Estimates for ideal, clean interfaces

{"formula": "Ti₅Si₃(101̄0) [P6₃/mcm]/GeTe(110) [Fm3̄m] junction", "xc": "ML-estimated r2SCAN+rVV10", "remark": "this method failed a lab check: work of separation", "work of separation [J/m²]": 2.7}
{"formula": "I41/amd Mo2N(001) on Pnma Sr2Ge(001)", "xc": "ML-estimated r2SCAN+rVV10", "remark": "this method failed a lab check: work of separation", "work of separation [J/m²]": 1.57}
{"formula": "Co₂Si(100) [Pnma]/ZrS(001) [P4/nmm] junction", "xc": "ML-estimated r2SCAN+rVV10", "work of separation [J/m²]": 2.96}
{"formula": "Pt₃Sn(111) on MoSi₂(110)", "xc": "ML-estimated r2SCAN+rVV10", "remark": "this method has passed no lab check, and failed one on pairs that react", "work of separation [J/m²]": 3.56}
{"formula": "CuS₂(100) [Pa3̄]/Cs₂S(001) [Pnma] junction", "xc": "ML-estimated r2SCAN+rVV10", "remark": "this method failed a lab check: work of separation", "work of separation [J/m²]": 0.55}
{"formula": "RuAl(110) on VN(001)", "xc": "ML-estimated r2SCAN+rVV10", "remark": "this method has passed no lab check, and failed one on pairs that react", "work of separation [J/m²]": 2.52}
{"formula": "Zr₅Te₄(100) [I4/m]/ZrH₂(101) [I4/mmm] junction", "xc": "ML-estimated r2SCAN+rVV10", "work of separation [J/m²]": 0.73}
{"formula": "LuMg(111) [Pm3̄m]/BeO(0001)A [P6₃mc] junction", "xc": "ML-estimated r2SCAN+rVV10", "remark": "this method failed a lab check: work of separation", "work of separation [J/m²]": 2.72}
{"formula": "Ti₂O(0001) [P3̄m1]/ZnS(0001)A [P6₃mc] junction", "xc": "ML-estimated r2SCAN+rVV10", "remark": "this method failed a lab check: work of separation", "work of separation [J/m²]": 2.43}
{"formula": "ScNi₂(111) [Fd3̄m]/MoO₂(100) [P4₂/mnm] junction", "xc": "ML-estimated r2SCAN+rVV10", "work of separation [J/m²]": 3.09}
{"formula": "Re(101̄1) [P6₃/mmc]/RbAu(110) [Pm3̄m] junction", "xc": "ML-estimated r2SCAN+rVV10", "remark": "this method failed a lab check: work of separation", "work of separation [J/m²]": 1.66}
{"formula": "TbMg(100) [Pm3̄m]/PtCoO₂(0001) [R3̄m] junction", "xc": "ML-estimated r2SCAN+rVV10", "work of separation [J/m²]": 5.91}
{"formula": "ZrIr₃(100) [Pm3̄m]/CoAl₂O₄(100) [Fd3̄m] junction", "xc": "ML-estimated r2SCAN+rVV10", "remark": "this method failed a lab check: work of separation", "work of separation [J/m²]": 3.05}
{"formula": "Nb₃Se₄(112̄0) [P6₃/m]/Cu₃Sn(001) [Pmmn] junction", "xc": "ML-estimated r2SCAN+rVV10", "work of separation [J/m²]": 0.65}
{"formula": "MoB(001) [I4₁/amd]/Hf₃Si₂(100) [P4/mbm] junction", "xc": "ML-estimated r2SCAN+rVV10", "work of separation [J/m²]": 4.03}
{"formula": "P63/mmc Co(0001) on I4/mmm Nd2O2Te(103)", "xc": "ML-estimated r2SCAN+rVV10", "remark": "this method failed a lab check: work of separation", "work of separation [J/m²]": 1.56}
{"formula": "Ni(100) [Fm3̄m]/InF₃(0001) [R3̄c] junction", "xc": "ML-estimated r2SCAN+rVV10", "remark": "this method failed a lab check: work of separation", "work of separation [J/m²]": 1.04}
{"formula": "PrHg(110) [Pm3̄m]/Mg₂Si(110) [Fm3̄m] junction", "xc": "ML-estimated r2SCAN+rVV10", "remark": "this method failed a lab check: work of separation", "work of separation [J/m²]": 1.57}
{"formula": "CoGe₂(111) [Cmce]/Li₂Te(111) [Fm3̄m] junction", "xc": "ML-estimated r2SCAN+rVV10", "remark": "this method failed a lab check: work of separation", "work of separation [J/m²]": 0.42}
{"formula": "Ag₂O(110) [Pn3̄m]/AlF₃(101̄4) [R3̄c] junction", "xc": "ML-estimated r2SCAN+rVV10", "work of separation [J/m²]": 0.81}
{"formula": "Ni₂Si(101) [Pnma]/RuAl(111) [Pm3̄m] junction", "xc": "ML-estimated r2SCAN+rVV10", "work of separation [J/m²]": 4.46}
{"formula": "Fd-3m PrMg2(110) on Fd-3m LuRh2(100)", "xc": "ML-estimated r2SCAN+rVV10", "work of separation [J/m²]": 3.37}
{"formula": "MgAg(110) [Pm3̄m]/CuCrO₂(11̄02) [R3̄m] junction", "xc": "ML-estimated r2SCAN+rVV10", "remark": "this method failed a lab check: work of separation", "work of separation [J/m²]": 1.29}
{"formula": "WC(101̄0) [P6̄m2]/LaRu₂(111) [Fd3̄m] junction", "xc": "ML-estimated r2SCAN+rVV10", "work of separation [J/m²]": 3.61}